crystal & space group & system & method & result \\
\hline
Sn$_4$Mg$_2$Ba$_3$O$_{13}$ & Cmcm & (100) facet & ML-RPBE & OH adsorption energy (RPBE) 1.1 eV \\
YHf$_2$Ge$_2$ & C2/m & (20$\bar{1}$) facet & ML-r2SCAN & oxygen adsorption energy calculated with the r²SCAN functional -2.7 eV \\
Mn$_4$AuGe$_2$ & Cmmm & (010) facet & ML-r2SCAN & E$_{ads}$ of H$_2$O (r2SCAN) -0.4 eV \\
CuLaBa$_3$As$_4$ & Cm & (010) facet & ML-RPBE & H adsorption energy (RPBE) -0.3 eV \\
Sc2Co3Ga & P63/mmc & (10-12) surface & an ML model of the study of adsorption in HSE06+D4 (starting from r2SCAN+rVV10's structures) & adsorption energy ΔE_S calculated with HSE06+D4 -3.2 eV \\
Nb$_8$O$_9$F$_7$ & P1 & ($\bar{1}$21) facet & ML-BEEF-vdW, on RPBE's structures & CO adsorption energy (BEEF-vdW) -1.3 eV \\
CdGeP2 & I-42d & (110) surface & ML-r2SCAN & E$_{ads}$ of H$_2$O (r2SCAN) -0.8 eV \\
CaZn3Al2 & P63/mmc & (10-10) surface & ML-r2SCAN & E$_{ads}$ of H$_2$O (r2SCAN) -0.8 eV \\
Hf$_2$YN$_3$ & P$\bar{3}$m1 & (10$\bar{1}$2) facet & ML-r2SCAN & nitrogen adsorption energy calculated with the r²SCAN functional 0.3 eV \\
Ti2CoAl & Fm-3m & (331) surface & an ML model of the study of adsorption in HSE06 (starting from r2SCAN's structures) & E$_{ad}$ of H using HSE06 -1.1 eV \\
Co$_3$NbLaGe$_2$P & Ima2 & (100) facet & an ML model of the study of adsorption in HSE06+D4 (starting from r2SCAN's structures) & adsorption energy ΔE_S calculated with HSE06+D4 -3.0 eV \\
MgUB2O7 & Pbcm & (010) surface & ML-RPBE & O adsorption energy (RPBE) 3.6 eV \\